Compound, Functional, Remark, Unrelaxed work of adhesion [J/m²]
Pd3W on an a-HfO2 substrate, ML-DFT (r2SCAN), a learned potential made the glass, 1.25
Mn3Ta on an a-Al2O3 substrate, ML-DFT (r2SCAN), a learned potential made the glass, 2.63
W3Nb on amorphous ZrO2, ML-DFT (r2SCAN), a learned potential made the glass, 3.28
CoSi on amorphous SiO2, ML-DFT (r2SCAN), a learned potential made the glass, 0.31
HfPt on amorphous Al2O3, ML-DFT (r2SCAN), a learned potential made the glass, 3.02
largely disordered BeHf on an a-SiO2 substrate, ML-DFT (r2SCAN), a learned potential made the glass, 3.49
crystalline Mo3Sc on an a-Al2O3 substrate, ML-DFT (r2SCAN), a learned potential made the glass, 3.52
crystalline RuAl on an a-SiO2 substrate, ML-DFT (r2SCAN), a learned potential made the glass, 1.08
largely disordered VIr on an a-HfSiO4 substrate, ML-DFT (r2SCAN), a learned potential made the glass, 2.41
largely disordered V3Nb on an a-Al2O3 substrate, ML-DFT (r2SCAN), a learned potential made the glass, 3.80
Ni3Sn on an a-SiO2 substrate, ML-DFT (r2SCAN), a learned potential made the glass, 0.16
crystalline NbZrC2 on amorphous HfO2, ML-DFT (r2SCAN), a learned potential made the glass, 1.71
crystalline Pt3W on an a-SiO2 substrate, ML-DFT (r2SCAN), a learned potential made the glass, 0.91
crystalline Sr3TaN4 on amorphous Al2O3, ML-DFT (r2SCAN), a learned potential made the glass, 2.52
crystalline HfWN2 on an a-SiO2 substrate, ML-DFT (r2SCAN), a learned potential made the glass, 0.70
Ga3Co on an a-SiO2 substrate, ML-DFT (r2SCAN), a learned potential made the glass, 0.06
crystalline ReTiN2 on an a-Al2O3 substrate, ML-DFT (r2SCAN), a learned potential made the glass, 1.52
CaCo on an a-ZrO2 substrate, ML-DFT (r2SCAN), a learned potential made the glass, 2.83
Sb3Ru on an a-SiO2 substrate, ML-DFT (r2SCAN), a learned potential made the glass, 0.04
largely disordered Tl3Hf on amorphous ZrO2, ML-DFT (r2SCAN), a learned potential made the glass, 1.77
"Si3Zr on an a-Al2O3 substrate, with 7 interfacial O atoms per nm²", ML-DFT (r2SCAN), a learned potential made the glass, 2.23
AuNb on an a-ZrO2 substrate, ML-DFT (r2SCAN), a learned potential made the glass, 1.60
crystalline W3AlN4 on amorphous HfSiO4, ML-DFT (r2SCAN), a learned potential made the glass, 1.29
RuSn on an a-HfO2 substrate, ML-DFT (r2SCAN), a learned potential made the glass, 0.35
Lu3Ni on an a-Al2O3 substrate, ML-DFT (r2SCAN), a learned potential made the glass, 3.91
AuCa on amorphous ZrO2, ML-DFT (r2SCAN), a learned potential made the glass, 2.45
crystalline WAlC2 on an a-HfSiO4 substrate, ML-DFT (r2SCAN), a learned potential made the glass, 1.29
Sr3Cu on an a-HfSiO4 substrate, ML-DFT (r2SCAN), a learned potential made the glass, 2.47
"crystalline TaAlC2 on an a-HfO2 substrate, with 2 interfacial O atoms per nm²", ML-DFT (r2SCAN), a learned potential made the glass, 3.40
"crystalline NbTiN2 on an a-HfO2 substrate, with 2 interfacial O atoms per nm²", ML-DFT (r2SCAN), a learned potential made the glass, 3.52
crystalline Mo3GaN4 on amorphous ZrO2 with 4.5 O/nm² between them, ML-DFT (r2SCAN), a learned potential made the glass, 3.92
Pd3Ta on an a-HfO2 substrate, ML-DFT (r2SCAN), a learned potential made the glass, 1.64